Task: estimate the ML-HSE06 result for Ti at the Sc position in trigonal Sc$_2$CF$_2$ (P$\bar{3}$m1) (remark: further charges may be stable).
Answer: (+1/0) CTL above the VBM 1.63 eV

Task: estimate the ML-DD-RSH-CAM result for a Cu-on-Se antisite defect in orthorhombic BaLaCuSe$_3$ (Pnma) (remark: further charges may be stable).
Answer: (+1/0) CTL above the VBM 1.84 eV

Q: What does ML-HSE06 give for interstitial H in MgMoO4 (C2/m) (remark: further charges may be stable)?
A: The (+1/0) CTL above the VBM is 3.58 eV.

Task: estimate the ML-HSE06 result for Te on Bi's site in C10H8Br4Bi6Pb (C2/c) (remark: further charges may be stable).
Answer: (+1/0) CTL above the VBM 1.32 eV

Task: estimate the ML-r2SCAN+rVV10 with HSE06 band edges result for a Zn-on-Se antisite defect in tetragonal MgZnSe$_2$ (P$\bar{4}$m2) (remark: further charges may be stable).
Answer: (+1/0) CTL above the VBM 1.88 eV

Task: estimate the ML-HSE06 result for the S_N defect in CdWON2 (P1, triclinic) (remark: further charges may be stable).
Answer: (+1/0) CTL above the VBM 1.71 eV

Task: estimate the ML-r2SCAN with HSE06 band edges result for Zn at the Ag position in orthorhombic AgMgInSe$_3$ (C222$_1$) (remark: further charges may be stable).
Answer: (+1/0) CTL above the VBM 1.64 eV

Task: estimate the ML-DD-RSH-CAM result for a Sb vacancy in orthorhombic Na$_2$EuMgSb$_2$ (Pmc2$_1$) (remark: further charges may be stable).
Answer: (+1/0) CTL above the VBM 0.85 eV

Q: What does ML-r2SCAN with HSE06 band edges give for Gd at the La position in tetragonal BaLa$_2$ZnS$_5$ (I4/mcm) (remark: further charges may be stable; 4f levels left out)?
A: The (+1/0) CTL above the VBM is 0.01 eV.

Task: estimate the ML-HSE06 result for interstitial In in tetragonal In$_3$GaSb$_4$ (I$\bar{4}$2m) (remark: further charges may be stable).
Answer: (+1/0) CTL above the VBM 0.42 eV

Task: estimate the ML-r2SCAN+rVV10 with HSE06 band edges result for a Mg vacancy in tetragonal Ag$_2$MgSnTe$_4$ (I$\bar{4}$2m) (remark: further charges may be stable).
Answer: (+1/0) CTL above the VBM 0.02 eV

Q: What does ML-r2SCAN with HSE06 band edges give for interstitial O in trigonal AcNiOsO$_6$ (P312) (remark: further charges may be stable)?
A: The (+1/0) CTL above the VBM is 0.76 eV.